Crystal, Space group, Method, Electronic zero-frequency reflectivity R(0)
orthorhombic YScGaSbO7, Ima2, ML-HSE06, 0.106